Values estimated by a neural network for possibly hypothetical materials (not simulated directly).

With ML-r2SCAN+rVV10, we obtain for AlIrF6 (space group C2, No. 5) an enthalpy of formation of -2.69 eV atom⁻¹.

Calculations on CsBiCl4 (space group C2/c, No. 15) with ML-r2SCAN+rVV10 yield an enthalpy of formation of -1.64 eV atom⁻¹.

With ML-r²SCAN, we obtain for Y2RhAl8 (space group P4/mmm) an enthalpy of formation of -0.57 eV atom⁻¹.

Calculations on RbCu2SbSe4 (space group I-42m, No. 121) with ML-r²SCAN yield an enthalpy of formation of -0.45 eV atom⁻¹.